ML-r2SCAN with HSE06's shift gives amorphous GeO2–Bi2O3–ZrO2 (79.1 mol% GeO2, 7 mol% Bi2O3, 13.9 mol% ZrO2) (remark: a learned potential made the glass; this method failed a lab check) a predicted Tauc gap of 4.77 eV.
ML-r2SCAN+rVV10 with HSE06 band edges gives a film of TiN (001) on MgCO3 (10−14) an electron barrier of 1.39 eV.